Properties predicted by machine learning for known or invented materials (not simulated directly)

| Formula | Space group | Case | Theory | Remark | Result |
|---|---|---|---|---|---|
| tetragonal BiCl2O2Tb | #129 | - | ML-DFT (r2SCAN) | without LO-TO splitting | highest phonon wavenumber at q = 0 (without LO–TO splitting) 539 1/cm |
| interface of AlP0.625As0.375 with GaP0.6875As0.3125 (substrate: In0.4375Al0.5625As0.4375P0.5625(001)) | - | - | ML-HSE06 + SOC | this method failed a lab check | Ev(AlAs0.375P0.625) - Ev(GaAs0.3125P0.6875) -0.57 eV |
| hexagonal LaSn6Ta6 | #191 | - | ML-DFT (r2SCAN) | - | estimated energy band gap 0.00 eV |
| NaSi2N3 | P61 | (10-10) surface | ML-DFT (r2SCAN) | - | E_vac − E_VBM 4.34 eV |
| Bi3PS2 | C2/c | - | ML-hybrid DFT (HSE06) | - | estimated energy band gap 0.00 eV |
| orthorhombic GeMgMnO4 | #74 | - | ML-r²SCAN+U | - | bulk modulus B0 166 GPa |
| orthorhombic Al2Nd2Sn | #71 | (011)-oriented surface | ML-DFT (r2SCAN) | - | surface energy σ 0.98 J/m² |
| amorphous Ge–Sb–Te–Se (7 at.% Ge, 11 at.% Sb, 33 at.% Te and 49 at.% Se) | - | - | ML-r²SCAN with HSE06's shift | a learned potential made the glass; this method failed a lab check | estimated optical band gap (Tauc) 0.91 eV |
| amorphous Te-O-N (N/(N+O) = 0.64) | - | - | ML-r²SCAN with HSE06's shift | a learned potential made the glass; this method failed a lab check | estimated optical band gap (Tauc) 2.23 eV |
| tetragonal AgAl2CuSe4 | #121 | - | ML-r²SCANh | - | εs 8.3 |
| amorphous LaTiMgOx (La:Ti:Mg = 55:32:13) | - | - | ML-r²SCAN with HSE06's shift | a learned potential made the glass; this method failed a lab check | estimated optical band gap (Tauc) 4.67 eV |
| monoclinic CsCu3Te2 | #4 | - | ML-DFT (r2SCAN) | - | estimated energy band gap 0.77 eV |
| amorphous TaLaSiOx (Ta:La:Si = 56:34:10) | - | - | an ML model of a learned potential | - | mass per unit volume 6.09 g/cm³ |
| P-4m2 AlGaAs2(100) [zincblende (110)] on Pna21 CdP2(100), fit 2 | - | - | ML-r²SCAN+rVV10 with HSE06 band edges | - | Ev(AlGaAs2) - Ev(CdP2) 0.27 eV |
| monoclinic Br5Se2Zr | #12 | - | ML-HSE06 with spin-orbit coupling where it matters, averaged at 300 K | - | avg. mh* at the HSE06 level 2.45 m_e |
| La2MnScSe5 | P-3 | - | ML-hybrid DFT (HSE06) | - | estimated energy band gap 0.53 eV |
| amorphous Ta78Zr22 | - | - | ML-DFT (r2SCAN) | a learned potential made the glass | formation energy E_f 0.20 eV per atom |
| cubic Ta | #229 | dilute Pd dopant | ML-DFT (r2SCAN) | - | solution enthalpy referenced to the pure solute element -0.74 eV |
| monoclinic C2La2Te | #15 | (010)-oriented surface | ML-RPBE | - | RPBE ΔE_ads(*N) -0.48 eV |
| amorphous GaBaSiOx (Ga:Ba:Si = 67:19:14) | - | - | ML-DFT (r2SCAN) | a learned potential made the glass | static relative permittivity εr 10.5 |
| Tl3BSe2S | P21/m | at 300 K | ML-r²SCAN+rVV10 | - | isotopically pure lattice thermal conductivity 0.38 W/m·K |
| interface of PbHf0.5Zr0.5O3 with Pb0.5Ba0.5SnO3 (substrate: KNbO3(001)) | - | - | an ML model of a dielectric-dependent hybrid + SOC | this method failed a lab check | Ev(PbZr0.5Hf0.5O3) - Ev(Ba0.5Pb0.5SnO3) 0.71 eV |
| cubic Nb3Sn(100)/cubic perovskite KMgH3(100) interface | - | - | ML-r²SCAN+rVV10 with HSE06 band edges | this method failed a lab check | Schottky barrier Φn 1.10 eV |
| monoclinic Ag4CaIn6 | #14 | - | ML-DFT (r2SCAN) | - | estimated energy band gap 0.00 eV |